Surrogate-model predictions

compound; theory; remark; work of separation [J/m²]
film of cubic MgSe2 (100) on cubic C (100); ML-r²SCAN+rVV10; -; 2.03
R-3m MoB2(10-14) on P-3m1 CaMg2As2(0001); ML-r²SCAN+rVV10; this method failed a lab check: work of separation; 1.53
Na2O (110) with a La (111) overlayer; ML-r²SCAN+rVV10; this method failed a lab check: a work of adhesion's change between two substrates; 1.49
film of face-centered cubic Pb (110) on orthorhombic PtGe (001); ML-r²SCAN+rVV10; -; 1.45
film of full-Heusler Co2FeAl (110) on cubic BP (110); ML-r²SCAN+rVV10; this method failed a lab check: work of separation; 2.89
Pm-3m PdCu3(111) on Pmmn RuB2(100); ML-r²SCAN+rVV10; -; 3.61
film of NaCl-type InTe (100) on cubic Nb3Al2C (100); ML-r²SCAN+rVV10; -; 1.95
film of cubic GaSb (110) on orthorhombic Sr3P4 (110); ML-r²SCAN+rVV10; -; 0.81
Fm-3m NdS(100) on Fm-3m Co2FeAl(111); ML-r²SCAN+rVV10; -; 2.15
film of hexagonal MnAs (10-10) on body-centered cubic Mo (111); ML-r²SCAN+rVV10; -; 2.95
film of cubic TiN (100) on β-ThCl4 (101); ML-r²SCAN+rVV10; this method failed a lab check: work of separation; 0.45
CuZn(110) on V2C(111) (ζ-Fe2N structure); ML-r²SCAN+rVV10; this method has passed no lab check, and failed one on pairs that react; 3.07
Si-terminated Ti3SiC2 (0001) with an Al (001) overlayer; ML-r²SCAN+rVV10; this method has passed no lab check, and failed one on pairs that react; 2.26
film of B3 BeTe (110) on ferroelectric orthorhombic HfO2 (110); ML-r²SCAN+rVV10; -; 0.86
film of orthorhombic BaPd (010) on high-temperature BaGeO3 (001); ML-r²SCAN+rVV10; this method failed a lab check: work of separation; 0.78
film of cubic V3Sb (100) on orthorhombic Sr2Si (100); ML-r²SCAN+rVV10; this method failed a lab check: work of separation; 1.64
Pm-3n Nb3Te(111) on P63/mmc CuS(0001); ML-r²SCAN+rVV10; -; 3.8
HfN (001) with a Pd (111) overlayer; ML-r²SCAN+rVV10; this method has passed no lab check, and failed one on pairs that react; 4.24
Pnma IrSi(011) on R-3m NaN3(01-12); ML-r²SCAN+rVV10; this method failed a lab check: work of separation; 0.89
film of body-centered cubic Na (110) on cubic BaF2 (110); ML-r²SCAN+rVV10; this method failed a lab check: work of separation; 0.34
film of cubic La (111) on cubic Rb2S (111); ML-r²SCAN+rVV10; this method failed a lab check: work of separation; 0.41
film of cubic ThN (100) on orthorhombic CaH2 (001); ML-r²SCAN+rVV10; this method failed a lab check: work of separation; 1.12
P63/mmc Re(0001) on Pmc21 InGaN2(010) [wurtzite (10-10)]; ML-r²SCAN+rVV10; this method failed a lab check: work of separation; 2.65
film of β-Ta2N (10-10) on tetragonal NiSi3P4 (102); ML-r²SCAN+rVV10; this method failed a lab check: work of separation; 2.81